Estimated by a model fitted to DFT

ML-estimated r2SCAN+rVV10 predicts that the β-Co(100)/TaN(11-20) [P-62m] interface has a work of separation of 3.06 J/m².
ML-estimated r2SCAN+rVV10 predicts that the NbAs(001)/Ba2HfS4(001) interface (remark: this method failed a lab check: work of separation) has a work of separation of 1.6 J/m².
ML-estimated r2SCAN+rVV10 gives the CaZn2As2(10-11)/CuPN2(110) interface a work of separation of 0.91 J/m².
ML-estimated r2SCAN+rVV10 predicts that Pm-3m YbIn(110) on Fm-3m Cs2PbCl6(110) (remark: this method failed a lab check: work of separation) has a work of separation of 1.85 J/m².
ML-estimated r2SCAN+rVV10 gives the BaPd(010)/HoTl(111) interface a work of separation of 1.34 J/m².
ML-estimated r2SCAN+rVV10 predicts that Ti(0001) on NiGe(111) (MnP structure) (remark: this method has passed no lab check, and failed one on pairs that react) has a work of separation of 4.2 J/m².
ML-estimated r2SCAN+rVV10 predicts that the Cd(0001)/Ge2As2Te5(0001) interface (remark: this method failed a lab check: work of separation) has a work of separation of 0.51 J/m².
ML-estimated r2SCAN+rVV10 gives the Pd(110)/GdAlO3(001) interface (remark: this method failed a lab check: work of separation) a work of separation of 1.83 J/m².